ML estimates for possibly hypothetical materials:

InBa<sub>2</sub> in Pnma / ML-vdW-DF3-opt2 / net magnetic moment 0.001 μB per atom
Fm-3m Li2S(110) on C2/c Y2MoO6(010), fit 2 / ML-r2SCAN+rVV10 / interface dipole -0.47 eV